Provenance: each value below was estimated by a machine-learned model emulating the named method, and none was calculated or measured. Some random noise has been added.

The trap binding energy (last interstitial only, all species neutral, positive if trapped) obtained with estimated HSE06 for gold at an interstitial site trapped by a single B2V defect in diamond cubic Si (Fd-3m) is 5.24 eV.
The pairing energy (neutral defects, positive = bound) obtained with estimated HSE06 for Na on Ge's site next to Sn on Si's site in zinc-blende SiGe (F-43m, an ordered alloy) is about 1.49 eV.
For the stepwise interstitial binding energy for one aluminum atom in an interstitial position attached to a vacancy decorated with three Bi on adjacent substitutional sites in Si-I (remark: all defects neutral), the estimated HSE06 value is about 3.0 eV.
[estimated HSE06] The overall binding energy for a cluster of one Bi and one B substituted next to a vacancy in diamond cubic Si (Fd-3m) (remark: all defects neutral) is 2.8 eV.
[estimated HSE06] The binding energy of the complex for neutral defects (energy cost of separating the pair) for the (Cl(Ge)–Hfᵢ) defect complex in Ge is 2.3 eV.
The table lists the estimated HSE06 complex binding energy (energy released on pairing) for neutral pair from neutral constituents for the Sr_Ge-Ag_Si complex in zinc blende Si₀.₅Ge₀.₅ (modeled as an ordered alloy) as 2.0 eV.
The entry for substitutional Br on the Si site adjacent to Li in an interstitial position (Br_Si–Li_i) in zinc-blende SiGe (F-43m, alloy with ordered site occupancy) records the estimated HSE06 binding energy Eb for neutral defects (energy released on pairing) as 1.0 eV.
The estimated HSE06 total complex binding energy (summed formation energies of the neutral constituents minus that of the neutral cluster) for the Ga2PV complex in diamond cubic Si (Fd-3m) is 4.51 eV.
Estimated pairing energy (neutral defects, energy cost of separating the pair) for Ti on Ge's site next to interstitial S in diamond-cubic Ge (Fd-3m) (estimated HSE06): 1.7 eV.
The short answer is that the estimated HSE06 binding energy (neutral defects, isolated defects minus complex) for Ga on Ge's site next to Sr on Ge's site in zinc-blende SiGe (F-43m, an ordered alloy) is 0.9 eV.
We consider the vacancy-Mn pair (Va_Ge–Mn_i) in diamond-cubic Ge (Fd-3m), for which the estimated HSE06 binding energy of the complex (positive = bound) for neutral pair from neutral constituents is about 3.4 eV.
For a defect pair of a gallium atom occupying a silicon lattice site and interstitial zinc in zinc-blende Si0.5Ge0.5 (F-43m, compositionally ordered alloy), the E_bind for neutral pair from neutral constituents (positive if bound) expected from estimated HSE06 is 1.7 eV.
Next is a nearest-neighbor Sc(Si)–Sn(Si) pair in diamond cubic silicon, where estimated HSE06 puts the binding energy of the complex (> 0 is attractive) for neutral defects at 0.5 eV.
The association energy (positive if bound) for neutral pair from neutral constituents that estimated HSE06 assigns to Nb_i–Zr_Ge in diamond-cubic germanium is 1.2 eV.
For the pair binding energy (energy released on pairing) for neutral pair from neutral constituents of the complex formed by vanadium incorporated on the Ge sublattice and Zr in an interstitial position in zinc-blende Si₀.₅Ge₀.₅ (an ordered alloy), estimated HSE06 yields about 1.9 eV.
When a Mn interstitial adjacent to an Ag interstitial (Mn_i–Ag_i) in Si-I is treated with estimated HSE06, the association energy for neutral pair from neutral constituents (energy released on pairing) is 0.7 eV.
